Surrogate-model predictions

Formula; Space group; System; Theory; Binding energy (positive if they attract) (Ta_Hf(-1) + Ti_Hf(-2) → Ta_Hf–Ti_Hf(-3)) [eV]
monoclinic HfO2; P21/c; nearest-neighbor pair of titanium in place of one hafnium atom and a Ta_Hf substitution; estimated HSE06; -0.31